FeLi₂KO₃(210) surface (space group Pnma), from the bulk band edges
functional: ML-HSE
ionization potential (IP): 5.09 eV

VY₂Se₅(110) surface (space group C2/c), from the bulk band edges
functional: ML-r2SCAN+U
ionization potential (IP): 5.56 eV